Surrogate-model predictions

formula & space group & case & functional & remark & result \\
\hline
c-In$_2$O$_3$ & - & S$_\text{O}$-S$_\text{O}$ associate & surrogate HSE06 & shallow levels aren't counted & transition level above valence band (+4/+2) 0.92 eV \\
wurtzite BeO & - & beryllium-vacancy-assisted migration of beryllium-site zirconium, q=0 & ML-r2SCAN & - & migration barrier 2.47 eV \\
quartz-type GeO$_2$ & - & Na$_\text{Ge}$-B$_\text{Ge}$ associate & ML-predicted HSE06 & - & binding energy (positive if they attract) (B_Ge(-1) + Na_Ge(-3) → B_Ge–Na_Ge(-4)) -1.4 eV \\
rhombohedral LaAlO3 & R-3c & Cl on O's site next to Na on La's site & ML-estimated HSE06 & shallow levels aren't counted & transition level above valence band (+3/+1) 0.14 eV \\
zinc-blende CdTe & - & migration of the phosphorus interstitial, q=0 & estimated HSE06 & - & migration barrier 0.62 eV \\
monoclinic HfO$_2$ & - & Fe$_\text{Hf}$-F$_\text{O}$ associate & ML-estimated HSE06 & - & binding energy (positive if they attract) (F_O(+1) + Fe_Hf(0) → F_O–Fe_Hf(+1)) 0.18 eV \\
ZrSiO$_4$ & I4$_1$/amd, no. 141 & Ta$_\text{Zr}$-Ba$_\text{Si}$ associate & estimated HSE06 & - & binding energy (positive if they attract) (Ba_Si(-1) + Ta_Zr(+1) → Ba_Si–Ta_Zr(0)) 0.91 eV \\
m-ZrO$_2$ & - & Nb$_\text{Zr}$-In$_\text{Zr}$ associate & ML-HSE06 & - & binding energy (positive if they attract) (between neutral defects) 3.5 eV \\